Estimates, from a fitted model

# ML-estimated formation energy [eV/atom]; ML-estimated Young's modulus [GPa]; ML-estimated room-temperature thermal conductivity [W/(m K)]; ML-estimated Debye temperature θ_D [kelvin]; ML-estimated polycrystalline bulk modulus [gigapascals]
F6 Sr1 Zr1 -4.09 57 2.2 300 41
Ge3 K1 Nb1 O9 [No. 188] -2.19 91 2.1 400 64
Cl12 Cs2 Eu3 K1 Y1 -2.61 27.7 0.8 180 22
Cs4Cd2WCl12 -1.73 21.8 0.62 150 18
F1 O1 -0.08 10.6 2.3 160 4.5
Sc5.85Dy0.15O -1.00 104 5.7 380 74
CdO<sub>0.73</sub>F<sub>0.27</sub> -1.48 105 4.1 300 120
Ag0.87Sb0.13 -0.01 66 46 190 90
Ni0.6Au0.4 0.02 146 54 270 170
O1 Os1 -0.50 265 52 360 310
ZrBr<sub>2.79</sub>Cl<sub>0.31</sub> -1.68 24.0 1.1 150 16
Hg1 I3 Tl1 -0.47 18.2 0.27 92 15
Ga2 Mn3 -0.19 154 9 390 110
F4 Na1 Sm1 -3.99 81 3.9 360 70
Na3Mg2 0.02 14.0 44 230 14
Cd2 F1 O3 P1 [No. 15] -2.04 64 1.6 270 73